Estimates for ideal, clean interfaces

Crystal & Theory & Work per unit area to separate the interface into two free surfaces [J/m2] \\
\hline
Zr$_5$Te$_4$(110) on ZrMo$_2$(100) & surrogate r²SCAN+rVV10 & 2.17 \\
Hf(10-10) on SrGa$_4$(112) & surrogate r²SCAN+rVV10 & 2.6 \\
I4/mcm Fe2B(001) on P213 PdGa(100) & surrogate r²SCAN+rVV10 & 3.22 \\
tetragonal BaTiO$_3$(110) on cubic SrZrO$_3$(100) & surrogate r²SCAN+rVV10 & 1.58 \\
Nb$_3$Se$_4$(11-20) on Ir$_2$P(111) & surrogate r²SCAN+rVV10 & 1.5 \\
R-3m RbLuS2(0001) on I-42d CaGeN2(110) & surrogate r²SCAN+rVV10 & 0.23 \\
TiGe$_2$(111) on TaIrTe$_4$(001) & surrogate r²SCAN+rVV10 & 0.51 \\
BaTi$_2$O$_5$(001) on MnO$_2$(110) & surrogate r²SCAN+rVV10 & 0.75 \\